# Learned estimates of DFT results for known or invented materials

## Mo2Zn7U4O24 in P21/c
ML-DFT-HSE06 results
estimated bandgap energy: 2.65 eV

## Hf2O(012) slab in Cmcm
ML-DFT-PBEsol results
surface energy per unit area: 1.97 J/m2